Approximate values from a learned model for possibly hypothetical materials.

Calculations on the c-BN(110)–Nb3Sn interface with ML-r²SCAN with HSE06 band edges (remark: this method failed a lab check) yield a φBn of 3.04 eV.

With ML-r²SCAN with HSE06 band edges, we obtain for the BAs(001)–MoIr3 interface (remark: this method failed a lab check) a φBn of 1.30 eV.

With ML-r²SCAN with HSE06 band edges, we obtain for Ir on ZnO(000-1) (remark: this method failed a lab check) a φBn of 0.10 eV.

With ML-r²SCAN with HSE06 band edges, we obtain for the BP(001)–Ca3Au interface (remark: this method failed a lab check) a φBn of 0.82 eV.